LiSnF6 (lithium tin fluoride) (No. 2) was studied in ML-r2SCAN, where its band gap pressure coefficient equals -18 meV/GPa.